Approximate values from a learned model for possibly hypothetical materials (not simulated directly)

We ran ML-DFT-r2SCAN on Pt6InSb in Fm-3m and found that its predicted VBM–CBM gap is 0.0 eV.
When the In0.25Ga0.75As0.3125Sb0.6875/GaAsSb (Sb content 56.25%) heterojunction, (001) orientation, at the in-plane lattice constant of AlSb is calculated with ML-HSE06 with spin–orbit coupling (remark: this method failed a lab check), the valence band lineup (In0.25Ga0.75As0.3125Sb0.6875 measured from GaAs0.4375Sb0.5625) is 0.0 eV.